All results below come from a machine-learned surrogate that estimates what the named method would give; none is a calculation or measurement. Some random noise has been added.

Next is substitutional Pt paired with substitutional Cd in α-Ge, where ML-DFT-HSE06 puts the pair binding energy (neutral pair from neutral constituents, energy cost of separating the pair) at 0.4 eV.
At the ML-DFT-HSE06 level, the pairing energy for neutral pair from neutral constituents (isolated defects minus complex) for Ga on Si's site next to Pt on Si's site in zinc-blende SiGe (F-43m, an ordered alloy) is 0.2 eV.
Turning to the Ta-As pair (Ta_i–As_O) in tetragonal SrTiO3 (I4/mcm), the ML-DFT-HSE06 association energy (neutral defects, positive if bound) amounts to about 3.1 eV.
For the E_bind for neutral defects (energy cost of separating the pair) of Cd on Si's site next to interstitial Ta in zinc-blende SiGe (F-43m, an ordered alloy), ML-DFT-HSE06 yields 1.8 eV.
As for a pair of adjacent defects in monolayer WS2 comprising Co occupying one W site and one C atom in place of a host W atom, the complex binding energy (sum of the two neutral formation energies minus that of the neutral pair) with ML-DFT-HSE06 comes out at about 2.1 eV.
According to ML-DFT-HSE06, the association energy (neutral defects, positive if bound) for a zinc–lanthanum defect pair (Zn(i)–La(Ge)) in zinc-blende SiGe (ordered alloy structure) equals 2.53 eV.
For a H–S defect pair (H_i–S_Ge) in zinc-blende Si0.5Ge0.5 (chemically ordered alloy), ML-DFT-HSE06 gives the binding energy (energy released on pairing) for neutral pair from neutral constituents as 2.54 eV.
Property: segregation energy (final minus initial energy as the dopant leaves the semiconductor interior for the best interface site); system: the Ta interstitial at the plane of contact between Pd2Ga and Si(110) (remark: an idealized interface); ML-DFT-r2SCAN value: -2.85 eV.
Evaluating the segregation energy (best interface site versus semiconductor bulk, negative values favour pile-up) for an interface between Hf3Si2 (U3Si2 type) and Si(111) containing Se on a host lattice site (remark: an idealized interface) with ML-DFT-r2SCAN gives about -1.9 eV.
For Ni on Si's site next to Y on Ge's site in zinc-blende SiGe (F-43m, an ordered alloy), the ML-DFT-HSE06 pairing energy (neutral pair from neutral constituents, energy released on pairing) is about 1.83 eV.
Question: For the La5Si3 (relaxed from COD 1531377)/Ge(001) heterointerface hosting an extra Ni atom between lattice sites (remark: an idealized interface), what is the best-site segregation energy in ML-DFT-r2SCAN? Answer: -2.4 eV.
For In(101) on ZrO2(111) (baddeleyite type) with S at 6.1 atoms per nm² between them (remark: not checked against measurements), the ML-DFT-r2SCAN relaxed work of separation (cost per unit area of detaching the film, with the impurity on the more favourable face) is 0.6 J/m^2.
According to ML-DFT-r2SCAN, the relaxed separation work for the Bi(0001)/wurtzite-structured GaN(10-10) junction incorporating F impurities at 9.1e14 cm⁻² (remark: not checked against measurements) equals 0.78 J/m^2.
In the ML-DFT-HSE06 description of the Ag–Ag complex (Ag_i–Ag_i) in beta-Ga2O3 (C2/m, no. 12), the binding energy (positive if they attract) (between neutral defects) is 0.21 eV.
